Formula; Symmetry; Case; Method; Remark; Result
largely disordered Ni3Zr on amorphous HfO2; -; -; ML-r2SCAN meta-GGA; "a learned potential made the glass; this method failed a lab check"; effective work function (EWF) 3.87 eV
Ge(001) contacted by RuGa; -; -; ML-r2SCAN meta-GGA; -; specific interface energy γi 0.71 J/m2
Au(100)/1L-SnS2 contact; -; -; ML-r2SCAN+rVV10; -; ideal work of separation (unrelaxed) 0.76 J/m2
KCuBi; P213; -; ML-r2SCAN meta-GGA; -; shear elastic modulus 9.2 GPa
intermetallic Al2In4Cu3Pd27; R32; (11-20) surface plane; ML-r2SCAN meta-GGA; -; E_vac − EF 4.67 eV
intermetallic Y4ScRh2Au5; P-62m; -; ML-r2SCAN meta-GGA; -; intrinsic resistivity at 300 K 44.7 μΩ cm
amorphous HZO (Hf:Zr = 89:11); -; -; ML-r2SCAN with HSE06's shift; "a learned potential made the glass; this method failed a lab check"; predicted Tauc band gap 5.37 eV
intermetallic Mn8Rh; I4/mmm; -; ML-r2SCAN meta-GGA; -; predicted bandgap energy 0.00 eV
BaO(100) on top of KCuO2(010), fit 3; -; -; ML-r2SCAN+rVV10 with HSE06 band edges; -; ΔEv (BaO relative to KCuO2) 1.34 eV
amorphous As-Sb-Se (33 at.% Sb and 33 at.% Se, balance As); -; -; ML-r2SCAN+D3; a learned potential made the glass; ΔE_form -0.03 eV per atom
P63/mmc Ti2InN(0001) on Fm-3m Cu(110), fit 2; -; -; ML-r2SCAN+rVV10; this method failed a lab check; work of separation per unit area 4.10 J/m2
KC3O4N5; P-3m1; -; ML-HSE06, on the structure from r2SCAN+U; -; electronic contribution to the dielectric constant 2.67